* TlBa6In2Ta3O18 in P-3, (01-12) surface: ML-r2SCAN ionization potential 4.97 eV
* Ca2Sn2As3P in #5, (101) face: ML-r²SCAN+rVV10 ionization potential 4.74 eV